Surrogate-model predictions

1. P6/mmm YCu5(0001) on P6222 NbGe2(0001): estimated r2SCAN+rVV10 work of separation 3.5 J m⁻²